glassy Zr₀.₇Ta₀.₁₃Sr₀.₀₉Al₀.₀₈O₁.₉₃₅ by ML-r²SCAN+rVV10 (remark: a learned potential made the glass) => volumetric mass density 5.64 g/cm^3